Estimated by a model fitted to DFT

compound; method; remark; ideal work of separation [J/m^2]
cubic gold(100) deposited on hexagonal InGaO₃(11-20); ML-predicted r²SCAN+rVV10; this method failed a lab check: work of separation; 1.2
cubic PdGa(111) deposited on cubic calcium fluoride (111); ML-predicted r²SCAN+rVV10; this method failed a lab check: work of separation; 0.5
hexagonal niobium nitride (10-10) deposited on cubic cesium zirconium chloride (100); ML-predicted r²SCAN+rVV10; this method failed a lab check: work of separation; 0.2
hexagonal tungsten carbide (10-10) deposited on cubic xenon(100); ML-predicted r²SCAN+rVV10; this method failed a lab check: work of separation; 0.3
Pbcm CaNb2O4(100) on Fd-3m ZnGa2O4(100); ML-predicted r²SCAN+rVV10; -; 2.2
Pnma Ir2Si(100) on Cmcm VB(001); ML-predicted r²SCAN+rVV10; -; 5.2
La(111) on TaN(10−10) (tungsten carbide structure); ML-predicted r²SCAN+rVV10; this method has passed no lab check, and failed one on pairs that react; 2.7
Pnma SrCaSn(100) on P-3m1 CaZn2P2(0001); ML-predicted r²SCAN+rVV10; -; 1.1
orthorhombic copper diselenide (001) deposited on cubic PdCu₃(110); ML-predicted r²SCAN+rVV10; -; 2.1
interface between vanadium(110) and silica(001) (α-cristobalite structure); ML-predicted r²SCAN+rVV10; this method failed a lab check: a work of adhesion's change between two substrates; 3.2
hexagonal tungsten diselenide (0001) deposited on tetragonal Cs₂HgO₂(001); ML-predicted r²SCAN+rVV10; -; 0.3
tetragonal CoGa₃(111) deposited on cubic PdCu₃(111); ML-predicted r²SCAN+rVV10; -; 2.7
orthorhombic cesium lead bromide (010) deposited on tetragonal AgLaOS(001); ML-predicted r²SCAN+rVV10; -; 0.8
tetragonal CoPt(001) deposited on cubic Co₂MnSi(110); ML-predicted r²SCAN+rVV10; -; 4.5
Fm-3m Fe3Si(111) on Pmmn Ag3Sn(100); ML-predicted r²SCAN+rVV10; -; 2.4
orthorhombic dysprosium chloride (010) deposited on cubic lead fluoride (110); ML-predicted r²SCAN+rVV10; -; 0.2